Surrogate-model predictions

{"formula": "Fm-3m Cu(100) on P-3m1 Sb2Te(0001)", "xc": "estimated r²SCAN+rVV10", "ideal work of separation (W_sep) [J m⁻²]": 1.4}
{"formula": "monoclinic Ni3Sn4(100)/cubic HgF2(110) interface", "xc": "estimated r²SCAN+rVV10", "remark": "this method failed a lab check: work of separation", "ideal work of separation (W_sep) [J m⁻²]": 2.3}
{"formula": "P63/mmc Mg(10-11) on Cmce Ga(111)", "xc": "estimated r²SCAN+rVV10", "ideal work of separation (W_sep) [J m⁻²]": 1.6}
{"formula": "cubic Co2FeAl(110)/cubic PrPt2(100) interface", "xc": "estimated r²SCAN+rVV10", "ideal work of separation (W_sep) [J m⁻²]": 3.4}
{"formula": "cubic Pt(111)/cubic ScPt(110) interface", "xc": "estimated r²SCAN+rVV10", "ideal work of separation (W_sep) [J m⁻²]": 4}
{"formula": "tetragonal CoPt(100)/cubic Cu(110) interface", "xc": "estimated r²SCAN+rVV10", "ideal work of separation (W_sep) [J m⁻²]": 3.7}
{"formula": "cubic SnTe(111)/cubic ZnTe(111)A interface", "xc": "estimated r²SCAN+rVV10", "ideal work of separation (W_sep) [J m⁻²]": 0.5}
{"formula": "monoclinic TaSb2(10-1)/cubic Cs2SnCl6(111) interface", "xc": "estimated r²SCAN+rVV10", "remark": "this method failed a lab check: work of separation", "ideal work of separation (W_sep) [J m⁻²]": 0.2}
{"formula": "tetragonal Hf3Ge(100)/cubic CoSi2(110) interface", "xc": "estimated r²SCAN+rVV10", "ideal work of separation (W_sep) [J m⁻²]": 4.3}
{"formula": "cubic InTe(110)/cubic Pt(100) interface", "xc": "estimated r²SCAN+rVV10", "ideal work of separation (W_sep) [J m⁻²]": 2.5}
{"formula": "orthorhombic KCuO2(110)/orthorhombic Ag2GeS3(100) interface", "xc": "estimated r²SCAN+rVV10", "ideal work of separation (W_sep) [J m⁻²]": 0.3}
{"formula": "orthorhombic RbO(011)/monoclinic Lu2Si2O7(110) interface", "xc": "estimated r²SCAN+rVV10", "ideal work of separation (W_sep) [J m⁻²]": 0.6}